# Predictions of a model fitted to DFT for real and hypothetical materials

ML-r²SCAN gives orthorhombic Pd$_2$Ru (Cmcm) an average interband contribution to Im(ε) in the 800–2500 nm range of 92.3.
ML-r²SCAN gives ZrInIr7Pd9 (P-3m1) an average interband contribution to Im(ε) in the 800–2500 nm range of 72.4.
ML-r²SCAN predicts that orthorhombic BaNiHfS$_3$ (Cmcm) has an average interband contribution to Im(ε) in the 800–2500 nm range of 4.0.
ML-r²SCAN predicts that orthorhombic Ca$_2$Ga$_3$Co$_3$Ni$_2$ (Cmcm) has an average interband contribution to Im(ε) in the 800–2500 nm range of 42.4.
ML-r²SCAN predicts that Sr3Mn12Ga6S32 (R-3m) has an average interband contribution to Im(ε) in the 800–2500 nm range of 6.0.
ML-r²SCAN predicts that trigonal TiNb$_3$In$_2$FeRu$_2$ (P$\bar{3}$m1) has an average interband contribution to Im(ε) in the 800–2500 nm range of 44.0.
ML-r²SCAN gives tetragonal Pt$_5$IrV (P4/mmm) an average interband contribution to Im(ε) in the 800–2500 nm range of 73.4.
ML-r²SCAN predicts that rhombohedral ordered Ag$_3$In$_{0.5}$Ga$_{0.5}$ (R$\bar{3}$) has an average interband contribution to Im(ε) in the 800–2500 nm range of 44.1.
ML-r²SCAN predicts that trigonal Sn$_2$Ni$_7$ (P$\bar{3}$1m) has an average interband contribution to Im(ε) in the 800–2500 nm range of 45.0.
ML-r²SCAN gives orthorhombic Sc$_2$Ir$_5$Si (Pbam) an average interband contribution to Im(ε) in the 800–2500 nm range of 37.7.
ML-r²SCAN predicts that hexagonal Ti$_2$Sc$_3$Sn (P6$_3$/mmc) has an average interband contribution to Im(ε) in the 800–2500 nm range of 34.0.
ML-r²SCAN gives monoclinic Zr$_5$Ta$_{10}$Nb$_4$V$_2$Fe$_2$Ni (P2/m) an average interband contribution to Im(ε) in the 800–2500 nm range of 59.0.
ML-r²SCAN gives Ca5Ag2Sn (I4/mcm) an average interband contribution to Im(ε) in the 800–2500 nm range of 30.9.
ML-r²SCAN predicts that orthorhombic Dy$_3$Y$_2$Sn$_5$Pd$_5$ (Pmm2) has an average interband contribution to Im(ε) in the 800–2500 nm range of 20.3.
ML-r²SCAN predicts that As3Rh2Ga4 (C2/m) has an average interband contribution to Im(ε) in the 800–2500 nm range of 26.1.
ML-r²SCAN gives tetragonal Zr$_5$Y$_2$Ir (I4/mcm) an average interband contribution to Im(ε) in the 800–2500 nm range of 50.6.